Machine-learning estimates, not calculations

crystal & symmetry & system & functional & remark & result \\
\hline
zinc sulphide (ZnS) & F$\bar{4}$3m & sulfur-vacancy-assisted migration of sulfur-site silicon, zinc-blende, +2 charge state & surrogate r2SCAN & - & migration barrier 1.67 eV \\
monoclinic ZrO2 & P21/c & vacancy of O next to interstitial Ni & ML-estimated HSE06 & shallow levels aren't counted & (4+/3+) defect level above the top of the valence band 1.77 eV \\
Si2N2O & Cmc21 & As migration by the interstitial mechanism, orthorhombic, charge 0 & ML-predicted HSE06 & - & migration barrier 0.78 eV \\
magnesia (MgO) & - & diffusion of interstitial niobium, +5 charge state & estimated r2SCAN & - & migration barrier 3.6 eV \\
theta-aluminum oxide & - & pair made of chlorine substituting for oxygen and silicon substituting for oxygen & ML-HSE06 & - & complex binding energy (energy cost of separating the pair) for Cl$_{\mathrm{O}}$[+] + Si$_{\mathrm{O}}$[-] ⇌ (Cl$_{\mathrm{O}}$–Si$_{\mathrm{O}}$)[0] 1.03 eV \\
tetragonal stannous oxide & - & pair made of molybdenum substituting for tin and tellurium substituting for oxygen & ML-HSE06 & shallow levels aren't counted & (2+/+) defect level below the bottom of the conduction band 0.24 eV \\
quartz (silicon dioxide) & P3$_{2}$21 & pair made of fluorine substituting for oxygen and a silicon self-interstitial & ML-HSE06 & - & complex binding energy (energy cost of separating the pair) for Fermi energy at the valence band edge -1.66 eV \\
lanthana (La$_{2}$O$_{3}$) & P$\bar{3}$m1 & diffusion of interstitial copper, hexagonal, neutral & ML-HSE06 & - & migration barrier 0.47 eV \\